Surrogate-model predictions

Crystal	Case	Theory	Migration barrier [eV]
3C-SiC	interstitial F atoms in charge state +1	estimated HSE06	2.73